## W(110)–1L-antimonene interface
ML-r²SCAN+rVV10 with HSE06 band edges results
remark: this method failed a lab check
ΦBn: 0.88 eV

## Fm-3m NdS(100)/P212121 BaSiO3(001) Schottky contact
ML-r²SCAN+rVV10 with HSE06 band edges results
remark: this method failed a lab check; 4f levels left out
ΦBn: 0.83 eV